{"formula": "Cu2Ga2Te3S", "sg": "C2, no. 5", "case": "substitutional nickel on the copper site (Ni(Cu))", "xc": "an ML model of the study of a defect (r2SCAN+rVV10, against HSE06's band edges)", "remark": "further charges may be stable", "ΔH_f of the defect at E_F = E_VBM + E_g/2 in its most favorable growth limit [eV]": 0.6}
{"formula": "BeIn2S4", "sg": "I-42m", "case": "Be on S's site, in the growth that favours it most", "xc": "ML-r2SCAN+rVV10 with HSE06 band edges", "remark": "further charges may be stable", "E_form (E_F at midgap) [eV]": 2.4}
{"formula": "BaLaAuTeSe2", "sg": "Cmcm", "case": "interstitial H, in the growth that favours it most", "xc": "ML-r2SCAN+rVV10 with HSE06 band edges", "remark": "further charges may be stable", "E_form (E_F at midgap) [eV]": 1.9}
{"formula": "La2BiSbI4", "sg": "R-3m", "case": "interstitial Cu", "xc": "an ML model of the study of a defect (r2SCAN+rVV10, against HSE06's band edges)", "remark": "further charges may be stable", "ΔH_f of the defect at E_F = E_VBM + E_g/2 in its most favorable growth limit [eV]": 0.7}
{"formula": "Ba3Sr4O7", "sg": "Immm, no. 71", "case": "substitutional chlorine on the oxygen site (Cl(O)), at the allowed chemical potentials that minimize its formation energy", "xc": "ML-r2SCAN with HSE06 band edges", "remark": "further charges may be stable", "E_form (E_F at midgap) [eV]": 0.1}
{"formula": "DyPS4", "sg": "I41/acd, no. 142", "case": "hydrogen in an interstitial position (H(i)), at the allowed chemical potentials that minimize its formation energy", "xc": "ML-r2SCAN with HSE06 band edges", "remark": "further charges may be stable", "E_form (E_F at midgap) [eV]": 1.4}
{"formula": "Mg2SnSiP4", "sg": "I-4, no. 82", "case": "substitutional iron on the silicon site (Fe(Si))", "xc": "an ML model of the study of a defect (r2SCAN, against HSE06's band edges)", "remark": "further charges may be stable", "ΔH_f of the defect at E_F = E_VBM + E_g/2 in its most favorable growth limit [eV]": 2.0}
{"formula": "Lu2UO6", "sg": "Immm, no. 71", "case": "substitutional thallium on the lutetium site (Tl(Lu))", "xc": "an ML model of the study of a defect (r2SCAN, against HSE06's band edges)", "remark": "further charges may be stable", "ΔH_f of the defect at E_F = E_VBM + E_g/2 in its most favorable growth limit [eV]": 1.7}
{"formula": "CaBeO2", "sg": "P212121", "case": "interstitial H", "xc": "an ML model of the study of a defect (r2SCAN, against HSE06's band edges)", "remark": "further charges may be stable", "ΔH_f of the defect at E_F = E_VBM + E_g/2 in its most favorable growth limit [eV]": 1.6}
{"formula": "ordered Ge0.5Si0.5S2", "sg": "I-4, no. 82", "case": "substitutional carbon on the sulfur site (C(S)), at the allowed chemical potentials that minimize its formation energy", "xc": "ML-r2SCAN with HSE06 band edges", "remark": "further charges may be stable", "E_form (E_F at midgap) [eV]": 3.7}
{"formula": "K2CdO2", "sg": "Pbcn, no. 60", "case": "potassium interstitial (K(i)), at the allowed chemical potentials that minimize its formation energy", "xc": "ML-r2SCAN with HSE06 band edges", "remark": "further charges may be stable", "E_form (E_F at midgap) [eV]": 0.8}
{"formula": "InGa7As8", "sg": "F-43m", "case": "Mg on Ga's site, in the growth that favours it most", "xc": "ML-r2SCAN with HSE06 band edges", "remark": "further charges may be stable", "E_form (E_F at midgap) [eV]": 0.3}
{"formula": "germanium", "sg": "Fd-3m, no. 227", "case": "substitutional antimony atom (Sb(Ge))", "xc": "an ML model of the study of a defect (r2SCAN, against HSE06's band edges)", "remark": "further charges may be stable", "ΔH_f of the defect at E_F = E_VBM + E_g/2 in its most favorable growth limit [eV]": 0.6}
{"formula": "alpha-dimagnesium tricarbide", "case": "zinc in an interstitial position (Zn(i)), at the allowed chemical potentials that minimize its formation energy", "xc": "ML-r2SCAN with HSE06 band edges", "remark": "further charges may be stable", "E_form (E_F at midgap) [eV]": 3.1}
{"formula": "lithium selenoindate", "sg": "Fd-3m, no. 227", "case": "substitutional magnesium on the lithium site (Mg(Li)), at the allowed chemical potentials that minimize its formation energy", "xc": "ML-r2SCAN+rVV10 with HSE06 band edges", "remark": "further charges may be stable", "E_form (E_F at midgap) [eV]": -0.4}
{"formula": "SrLa2In2O7", "sg": "P42/mnm, no. 136", "case": "substitutional terbium on the strontium site (Tb(Sr)), at the allowed chemical potentials that minimize its formation energy", "xc": "ML-r2SCAN with HSE06 band edges", "remark": "further charges may be stable", "E_form (E_F at midgap) [eV]": 0.4}
{"formula": "GaSi2C4P", "sg": "I-42m", "case": "C on P's site, in the growth that favours it most", "xc": "ML-r2SCAN with HSE06 band edges", "remark": "further charges may be stable", "E_form (E_F at midgap) [eV]": 2.7}
{"formula": "Ba5Sr7Al8N16", "sg": "C2/m, no. 12", "case": "substitutional magnesium on the aluminum site (Mg(Al))", "xc": "an ML model of the study of a defect (r2SCAN, against HSE06's band edges)", "remark": "further charges may be stable", "ΔH_f of the defect at E_F = E_VBM + E_g/2 in its most favorable growth limit [eV]": 0.5}
{"formula": "BaZrSeS2", "sg": "Pnma, no. 62", "case": "selenium vacancy defect (v(Se)), at the allowed chemical potentials that minimize its formation energy", "xc": "ML-r2SCAN+rVV10 with HSE06 band edges", "remark": "further charges may be stable", "E_form (E_F at midgap) [eV]": -0.2}
{"formula": "ordered Ga0.25Al0.75N", "sg": "P-43m, no. 215", "case": "substitutional selenium on the nitrogen site (Se(N)), at the allowed chemical potentials that minimize its formation energy", "xc": "ML-r2SCAN with HSE06 band edges", "remark": "further charges may be stable", "E_form (E_F at midgap) [eV]": 2.6}
{"formula": "Mg2Si2AsP3", "sg": "C2, no. 5", "case": "substitutional selenium on the phosphorus site (Se(P)), at the allowed chemical potentials that minimize its formation energy", "xc": "ML-r2SCAN with HSE06 band edges", "remark": "further charges may be stable", "E_form (E_F at midgap) [eV]": 0.8}
{"formula": "YBiO3", "sg": "R3c, no. 161", "case": "substitutional fluorine on the oxygen site (F(O)), at the allowed chemical potentials that minimize its formation energy", "xc": "ML-r2SCAN with HSE06 band edges", "remark": "further charges may be stable", "E_form (E_F at midgap) [eV]": 0.4}
{"formula": "Hg3SeS2", "sg": "Cc, no. 9", "case": "iron in an interstitial position (Fe(i))", "xc": "an ML model of the study of a defect (r2SCAN+rVV10, against HSE06's band edges)", "remark": "further charges may be stable", "ΔH_f of the defect at E_F = E_VBM + E_g/2 in its most favorable growth limit [eV]": 0.3}
{"formula": "ordered Hf0.75Zr0.25S2", "sg": "R-3m, no. 166", "case": "substitutional palladium on the hafnium site (Pd(Hf)), at the allowed chemical potentials that minimize its formation energy", "xc": "ML-r2SCAN+rVV10 with HSE06 band edges", "remark": "further charges may be stable", "E_form (E_F at midgap) [eV]": 1.4}